Estimates, from a fitted model

# ML-estimated refractive index; ML-estimated fusion temperature [K]; ML-estimated bandgap [eV]; ML-estimated thermal conductivity [W/(m K)]; ML-estimated atomic volume [Å³/atom]
AlAs2: 3.63 1214 1.08 6.0 21
Rb2Ca2Se3O12: 1.58 1081 4.78 1.45 16.6
Mn3IrS8: 3.28 1344 1.31 4.39 18.0
ZnSi0.98Ge0.02P2: 3.04 1663 2.13 20.1 19.0
Sb2SF4: 1.85 595 3.91 0.93 18.3
Rb2Ni2(SO4)3: 1.61 1199 4.30 2.76 13.5
Na6Se2ClO8F: 1.48 986 5.19 1.56 15.1
HNO3: 1.57 293 4.77 2.07 10.7
Ti0.957Si0.05Se2: 3.87 1387 0.10 3.26 22
Rb4PIO4: 1.60 1108 4.99 0.82 24
ZnLa7Mg5Nb3O24: 2.11 2022 3.99 2.20 12.5
Pb0.589Mn0.1168Ni0.1752Ca0.119F2 (Fm-3m): 1.70 1092 4.38 0.96 14.6
PbTe0.77Se0.23: 5.45 1196 0.25 1.47 32
SnZnF4: 1.71 725 4.82 1.15 14.4
H2Se: 1.84 298 4.24 4.19 17.2
SrTiSi2O7: 1.77 1727 4.35 2.50 12.5
SrHfGe3O9 (#188): 1.73 1824 5.20 2.35 14.4
RbZn3BrF10: 1.49 835 5.43 1.27 14.0
Rb2Zn5P4: 2.99 1268 1.49 2.10 22
MnK4(BrO)2: 1.65 958 3.38 1.29 26
H4IP: 1.87 351 4.43 2.00 17.2
Ca0.9Sn0.1Se: 2.44 1912 2.99 2.27 26
LaLiSi2O6: 1.71 1627 7.41 2.77 12.2